Si₀.₆₈₇₅Ge₀.₁₈₇₅Sn₀.₁₂₅/Si₀.₅₉₃₇₅Ge₀.₃₄₃₇₅Sn₀.₀₆₂₅, strained to Si₀.₅₉₃₇₅Ge₀.₄₀₆₂₅ (001) by ML-HSE06 with spin–orbit coupling (remark: this method failed a lab check) → valence-band offset (Si₀.₆₈₇₅Ge₀.₁₈₇₅Sn₀.₁₂₅ minus Si₀.₅₉₃₇₅Ge₀.₃₄₃₇₅Sn₀.₀₆₂₅) 0.07 eV
MgSe₀.₈₁₂₅Te₀.₁₈₇₅/Hg₀.₀₆₂₅Cd₀.₉₃₇₅S₀.₂₅Se₀.₇₅, strained to ZnTe (001) by ML-HSE06 with spin–orbit coupling (remark: this method failed a lab check) → valence-band offset (MgSe₀.₈₁₂₅Te₀.₁₈₇₅ minus Hg₀.₀₆₂₅Cd₀.₉₃₇₅S₀.₂₅Se₀.₇₅) -0.26 eV
AlAs₀.₈₁₂₅P₀.₁₈₇₅/ZnSe₀.₆₈₇₅Te₀.₃₁₂₅, strained to GaAs (001) by ML-HSE06 with spin–orbit coupling (remark: this method failed a lab check) → valence-band offset (AlAs₀.₈₁₂₅P₀.₁₈₇₅ minus ZnSe₀.₆₈₇₅Te₀.₃₁₂₅) -0.21 eV
In₀.₆₂₅Al₀.₂₅Ga₀.₁₂₅P/GaAs, strained to In₀.₃₇₅Al₀.₆₂₅As (001) by ML-HSE06 with spin–orbit coupling (remark: this method failed a lab check) → valence-band offset (In₀.₆₂₅Al₀.₂₅Ga₀.₁₂₅P minus GaAs) -0.63 eV
In₀.₆₂₅Ga₀.₃₇₅As/In₀.₅₆₂₅Ga₀.₄₃₇₅As, strained to InP (001) by ML-HSE06 with spin–orbit coupling (remark: this method failed a lab check) → valence-band offset (In₀.₆₂₅Ga₀.₃₇₅As minus In₀.₅₆₂₅Ga₀.₄₃₇₅As) 0.02 eV
Sc/In₀.₈₁₂₅Ga₀.₁₈₇₅As, strained to GaSb (001) by ML-HSE06 with spin–orbit coupling (remark: this method failed a lab check) → valence-band offset (Sc minus In₀.₈₁₂₅Ga₀.₁₈₇₅As) -0.38 eV
AlSb/In₀.₃₇₅Ga₀.₆₂₅As₀.₉₃₇₅P₀.₀₆₂₅, strained to InAs (001) by ML-HSE06 with spin–orbit coupling (remark: this method failed a lab check) → valence-band offset (AlSb minus In₀.₃₇₅Ga₀.₆₂₅As₀.₉₃₇₅P₀.₀₆₂₅) 0.01 eV
In₀.₀₆₂₅Al₀.₂₅Ga₀.₆₈₇₅As/GaAs₀.₉₃₇₅P₀.₀₆₂₅, strained to GaAs (001) by ML-HSE06 with spin–orbit coupling (remark: this method failed a lab check) → valence-band offset (In₀.₀₆₂₅Al₀.₂₅Ga₀.₆₈₇₅As minus GaAs₀.₉₃₇₅P₀.₀₆₂₅) -0.09 eV